Machine-learning estimates, not calculations

Calculations on the Mg_Ge-N_Ge complex in diamond-cubic Ge (space group Fd-3m) with estimated HSE06 yield a Fermi-level-dependent binding energy at the valence band's top of 1.89 eV.
With ML-HSE06, we obtain for one C atom in place of a host N atom in the first coordination shell of Y substituting for Si in β-Si3N4 (remark: shallow levels aren't counted) a thermodynamic +2/+1 level above the valence band of 0.47 eV.
With surrogate HSE06, we obtain for diffusing Zr interstitials in the +2 charge state in SiC (4H) a migration energy of 2.36 eV.
Calculations on the first-neighbour pair formed by interstitial Ni and substitutional S on the O site in m-HfO2 with ML-estimated HSE06 yield a binding energy (positive if they attract) (between neutral defects) of 0.65 eV.
Calculations on Nb on interstitial sites carrying total charge +3 in MgO (space group Fm-3m) (rock-salt) with ML-HSE06 yield a migration enthalpy of 1.92 eV.
With ML-predicted HSE06, we obtain for substitutional La on the In site immediately neighbouring the P vacancy in zinc-blende InP (remark: shallow levels aren't counted) a thermodynamic +1/-1 level above the valence band of 1.08 eV.
Calculations on Mn at an interstitial site and one Mn atom in an interstitial position on neighbouring sites in wurtzite ZnO (space group P63mc) with surrogate HSE06 yield a binding energy for all-neutral constituents of 0.93 eV.
With estimated r2SCAN, we obtain for diffusing Sc interstitials carrying total charge +3 in orthorhombic YF3 an activation energy for migration of 1.99 eV.
With ML-predicted DFT-HSE06, we obtain for a pair made of vanadium at an interstitial site and a Nb substitutional on Zr in m-ZrO2 (remark: shallow levels aren't counted) a transition level below conduction band (+1/0) of 1.29 eV.
Calculations on the I_O substitutional defect directly beside one La atom in place of a host Ga atom in β-Ga2O3 with ML-HSE06 (remark: shallow levels aren't counted) yield a +2/+1 level, VBM-referenced of 0.76 eV.
With ML-estimated HSE06, we obtain for C substituting for N next to a K atom at an interstitial site in wurtzite AlN (space group P63mc) (remark: shallow levels aren't counted) a transition level above valence band (+1/0) of 1.24 eV.
Calculations on C on the Te sublattice and N substituting for Te side by side in sphalerite-type CdTe with surrogate HSE06 yield a charge-conserving binding energy for C_Te(0) + N_Te(-1) → C_Te–N_Te(-1) of 0.14 eV.